At the ML-r²SCAN level, Fe3Co2Si4 [Cmcm, No. 63] shows a direction-averaged coefficient of linear thermal expansion (CLTE) at room temperature of 10 ppm/K.
According to ML-r²SCAN, quasi-harmonic to first order, Sr2V2O7 [C2/m] has an average linear CTE at room temperature (r2SCAN) of 3 ppm/K.
According to ML-r²SCAN, quasi-harmonic to first order, Eu5Co4Ni6 [R3, No. 146] has an average linear CTE at room temperature (r2SCAN) of 13 ppm/K.
According to ML-r²SCAN, TiC2 [I4/mmm] has a direction-averaged coefficient of linear thermal expansion (CLTE) at room temperature of 7 ppm/K.
According to ML-r²SCAN+rVV10, quasi-harmonic to first order, Cs2HgSnS4 [P2_1/c, No. 14] has an average linear CTE at room temperature (r2SCAN) of 28 ppm/K.
According to ML-r²SCAN, quasi-harmonic to first order, La2ZrO5 [Cmc2_1, No. 36] has an average linear CTE at room temperature (r2SCAN) of 5 ppm/K.
According to ML-r²SCAN, quasi-harmonic to first order, KMgPO4 [P6_3, No. 173] has an average linear CTE at room temperature (r2SCAN) of 12 ppm/K.
According to ML-r²SCAN, quasi-harmonic to first order, AgGaS2 [I4/mcm, No. 140] has an average linear CTE at room temperature (r2SCAN) of 16 ppm/K.
At the ML-r²SCAN+rVV10 level, SrCa7Te4S4 [P42/mmc] shows a direction-averaged coefficient of linear thermal expansion (CLTE) at room temperature of 14 ppm/K.
According to ML-r²SCAN, Mo3Si2 [P4/mbm] has a direction-averaged coefficient of linear thermal expansion (CLTE) at room temperature of 7 ppm/K.
According to ML-r²SCAN, La2Tb4Cd2CuGe6 [R-3m] has a direction-averaged coefficient of linear thermal expansion (CLTE) at room temperature of 13 ppm/K.
At the ML-r²SCAN, quasi-harmonic to first order level, PtSi2O6 [P42/mnm] shows an average linear CTE at room temperature (r2SCAN) of 4 ppm/K.
According to ML-r²SCAN, quasi-harmonic to first order, Ti14Mn7SnTe9N2 [P6_3/mmc, No. 194] has an average linear CTE at room temperature (r2SCAN) of 13 ppm/K.
According to ML-r²SCAN+rVV10, quasi-harmonic to first order, SnSeS [P2_1/c, No. 14] has an average linear CTE at room temperature (r2SCAN) of 17 ppm/K.
According to ML-r²SCAN, quasi-harmonic to first order, Y11Zn5Ge9C12 [C2/m, No. 12] has an average linear CTE at room temperature (r2SCAN) of 9 ppm/K.
At the ML-r²SCAN, quasi-harmonic to first order level, TiMoN [P4/nmm, No. 129] shows an average linear CTE at room temperature (r2SCAN) of 6 ppm/K.
At the ML-r²SCAN level, PbTiO3 [Pbam, No. 55] shows a direction-averaged coefficient of linear thermal expansion (CLTE) at room temperature of 10 ppm/K.
According to ML-r²SCAN, quasi-harmonic to first order, Mg3Co3Ni4Ru3 [C2/m, No. 12] has an average linear CTE at room temperature (r2SCAN) of 11 ppm/K.
At the ML-r²SCAN, quasi-harmonic to first order level, Mg3Ag [P-31m, No. 162] shows an average linear CTE at room temperature (r2SCAN) of 19 ppm/K.
According to ML-r²SCAN+rVV10, quasi-harmonic to first order, InAl2As3 [Cc, No. 9] has an average linear CTE at room temperature (r2SCAN) of 5 ppm/K.
At the ML-r²SCAN, quasi-harmonic to first order level, Hf4GaN3 [Pm-3m, No. 221] shows an average linear CTE at room temperature (r2SCAN) of 7 ppm/K.
At the ML-r²SCAN+rVV10 level, NaZnSnSb [Pna2_1, No. 33] shows a direction-averaged coefficient of linear thermal expansion (CLTE) at room temperature of 19 ppm/K.
At the ML-r²SCAN, quasi-harmonic to first order level, Zr3TiFe8 [R3m, No. 160] shows an average linear CTE at room temperature (r2SCAN) of 8 ppm/K.
At the ML-r²SCAN, quasi-harmonic to first order level, Ca2GeS4 [P2_1/c, No. 14] shows an average linear CTE at room temperature (r2SCAN) of 17 ppm/K.